Estimates for ideal, clean interfaces

ML-estimated r2SCAN+rVV10 gives AuSn (10$\bar{1}$1) grown on YbHg (111) a work of separation per unit area of 2.16 J/m².

ML-estimated r2SCAN+rVV10 gives R-3m Ba3As2O8(0001) on Fm-3m LiI(100) a work of separation per unit area of 0.29 J/m².

ML-estimated r2SCAN+rVV10 predicts that Hf$_{3}$AlN (010) grown on titanium carbide (100) has a work of separation per unit area of 3.7 J/m².

ML-estimated r2SCAN+rVV10 gives Nb$_{5}$Se$_{4}$ (110) grown on MgAu (100) a work of separation per unit area of 1.42 J/m².

ML-estimated r2SCAN+rVV10 gives ruthenium dioxide (100) grown on dihafnium silicide (001) a work of separation per unit area of 5.46 J/m².

ML-estimated r2SCAN+rVV10 predicts that tin dioxide (100) grown on Ba$_{2}$HfS$_{4}$ (001) has a work of separation per unit area of 0.99 J/m².

ML-estimated r2SCAN+rVV10 gives P-3m1 Ag2F(01-11) on Pm-3m ZrRu(100) a work of separation per unit area of 3.67 J/m².

ML-estimated r2SCAN+rVV10 predicts that CuAu$_{3}$ (110) grown on Mg$_{3}$NF$_{3}$ (100) (remark: this method failed a lab check: work of separation) has a work of separation per unit area of 1.28 J/m².